# Estimates from a network trained on simulations for possibly hypothetical materials

formula & symmetry & theory & elastic stiffness C66 [GPa] \\
\hline
ScSi₂Mo & P4/mmm & ML-DFT-r2SCAN & 119.8 \\
La₂AgGeSi₂ & Fmmm & ML-DFT-r2SCAN & 53.2 \\